Rough figures, taken from calculations and perturbed at random.

Going by approximate r2SCAN (VASP, relaxed, spin orbit: False), the electron SBH shift for Sb_Ge at the a-Ti<sub>0.33</sub>(Si,Ge)0.67/Si<sub>0.5</sub>Ge<sub>0.5</sub> contact (plane 3, site 4, 2 Ge + 2 Si neighbours, sample 1) should be about -0.81 eV.
When a complex of substitutional magnesium on the aluminum site and hydrogen in an interstitial position (Mg<sub>Al</sub>–H<sub>i</sub>) in AlN is treated with approximate DFT-HSE06, the donor ionization energy (+1/0) is 5.63 eV.
Approximate DFT-HSE06 predicts the pairing energy (neutral pair from neutral constituents, positive = bound) for a complex of fluorine in an interstitial position and hydrogen in an interstitial position (F<sub>i</sub>–H<sub>i</sub>) in zinc-blende Si<sub>0.5</sub>Ge<sub>0.5</sub> (ordered alloy) (remark: F_i can rearrange into a lower defect) to be 2.6 eV.
Checked the approximate DFT-r2SCAN [1 0 0] migration barrier for C migration by the interstitial mechanism in TiSi2 (Fddd, C54) and got about 1.23 eV.
The value we adopt for the approximate r2SCAN+rVV10 with HSE06 band edges electron injection barrier of the single-layer h-BN/Re(0001) interface is 2.0 eV.
For Li on Al's site next to Zn on Al's site in wurtzite AlN (P63mc), the pairing energy (Li<sub>Al</sub><sup>-2</sup> + Zn<sub>Al</sub><sup>-1</sup> → (Li<sub>Al</sub>-Zn<sub>Al</sub>)<sup>-3</sup>, positive = bound) at the approximate DFT-HSE06 level of theory is about -0.96 eV.
With exchange and correlation described by approximate DFT-r2SCAN, the lowest total energy found for defects 4.49 Å apart minus that of the nearest pair in the -4 charge state for a complex of substitutional carbon on the oxygen site and substitutional magnesium on the hafnium site (CO–MgHf) in m-HfO<sub>2</sub> is about -0.66 eV.
The entry for Si on Ge's site next to a vacancy of Ge in rutile GeO2 (P42/mnm) (remark: the host may rearrange around Si_Ge–v_Ge(0); Si_Ge–v_Ge can rearrange into a lower defect) records the approximate DFT-HSE06 metastable acceptor ionization energy (0/−1) as about 2.39 eV.
For the work of separation for the B-terminated NbB<sub>2</sub>(0001)/Au(001) interface, the approximate r2SCAN+rVV10 value is about 1.77 J/m^2.
In approximate DFT-r2SCAN, the energy difference, interstitial in the Ge interior minus principal interface site associated with Cu as an interstitial at the interface of Ge on Si(110) (1.59×10¹⁴ per cm²) (remark: another sort of site lies lower) is about 0.4 eV.
Within the approximate HSE06 + spin-orbit coupling approximation, the conduction band offset E<sub>c</sub>(In<sub>0.8125</sub>Ga<sub>0.1875</sub>Sb) − E<sub>c</sub>(Hg<sub>0.375</sub>Cd<sub>0.625</sub>Te) for Hg0.375Cd0.625Te/In0.8125Ga0.1875Sb on InSb(110) (remark: a layer has next to no gap; this method failed a lab check: barrier for electrons) takes the value -0.20 eV.
At the approximate DFT-HSE06 level, the pairing energy (neutral pair from neutral constituents, positive = bound) for a complex of substitutional scandium on the magnesium site and substitutional scandium on the magnesium site (ScMg–ScMg) in MgO is about 0.59 eV.
Question: For diffusion of the Ta<sub>Co</sub>-V<sub>Co</sub> complex in hcp Co, what is the diffusion activation energy in approximate DFT-r2SCAN? Answer: about 2.52 eV.
Q: What is the approximate r2SCAN (Ansatz, unrelaxed) electron SBH shift for substitutional Ga on Si site 1 (2 Ge and 2 Si neighbors) in layer 3 of the a-Ti<sub>0.50</sub>(Si,Ge)0.50/Si<sub>0.5</sub>Ge<sub>0.5</sub> interface (sample 1)? A: 0.52 eV.
Entry for C migration by the interstitial mechanism in MoS2 (P63/mmc, bulk 2H, charge 0): approximate DFT-r2SCAN upper bound to the energy barrier for migration in three dimensions = about 2.1 eV.
For the pairing energy (neutral pair from neutral constituents, positive = bound) of a complex of substitutional cadmium on the gallium site and hydrogen in an interstitial position (Cd<sub>Ga</sub>–H<sub>i</sub>) in GaP, approximate DFT-HSE06 yields about 2.63 eV.
What does approximate DFT-HSE06 give for the pairing energy (neutral pair from neutral constituents, positive = bound) of a complex of substitutional aluminum on the gallium site and substitutional zinc on the gallium site (AlGa–ZnGa) in GaN? 0.07 eV.
Modelling Fe incorporated on Ga or In sites at the In<sub>0.25</sub>Ga<sub>0.75</sub>N/GaN(0001) heterojunction interface (2.85×10¹⁴ cm⁻²) (remark: a nearly equal site gives another shift) with approximate DFT-r2SCAN, one finds that the E(Ga site, bulk GaN) − E(main interface site) is 0.10 eV.
